Neural-network predictions (not first-principles results):

When LaSn6Ge6 (space group Pmma) is calculated with ML-r2SCAN, the absorptive part of the interband relative permittivity at 0.5 eV is 43.0.